H32 Si1 Sn7 (I4/mmm, No. 139) by ML-r²SCAN+rVV10 shifted to the HSE06 gap -> Abbe number 20.0